Neural-network predictions for known or invented materials (not simulated directly)

silicon hafnium titanium oxynitride glass (Hf/(Si+Hf+Ti) = 0.25, Ti/(Si+Hf+Ti) = 0.09, N/(N+O) = 0.25) / ML-r²SCAN+rVV10 (remark: a learned potential made the glass) / cation coordination number (mean): 4.52